Calculated results with some random noise added

| Crystal | Space group | Case | Functional | Remark | Result |
|---|---|---|---|---|---|
| 4H-SiC | - | substitutional Ge on the Si site in the first coordination shell of a vacancy left by a missing Si atom | approximate HSE06 | Ge_Si–v_Si can rearrange into a lower defect | ε(-2/-3) referenced to the valence band edge 3.47 eV |
| beta-Si3N4 | P63/m | substitutional Ge on the Si sublattice next to a H atom at an interstitial site | approximate HSE06 | - | +1/-1 level relative to the VBM 3.28 eV |
| bixbyite In2O3 | - | one Ge atom in place of a host In atom paired with Mo at a site normally held by In at nearest-neighbour distance | approximate HSE06 | - | transition level above valence band (+4/+3) 1.08 eV |
| hexagonal GaN | - | calcium atom occupying a gallium site next to the gallium vacancy | approximate HSE06 | Ca_Ga–v_Ga(+1) can rearrange into a lower defect; the host may rearrange around Ca_Ga–v_Ga(+1); the host may rearrange around Ca_Ga–v_Ga(0); Ca_Ga–v_Ga can rearrange into a lower defect | +1/0 charge-state transition energy above the VBM 1.06 eV |
| monoclinic ZrO2 | - | substitutional Ti on the Zr site paired with the N-on-O substitution at nearest-neighbour distance | approximate HSE06 | N_O–Ti_Zr(+5) may not be converged | location of ε(+5/+4) above the valence band edge 1.37 eV |
| α-quartz SiO2 | - | P in place of one Si atom beside C at an O site | approximate HSE06 | the host may rearrange around C_O–P_Si(+3); C_O–P_Si(+3) may not be converged | transition level above valence band (+3/+1) 1.28 eV |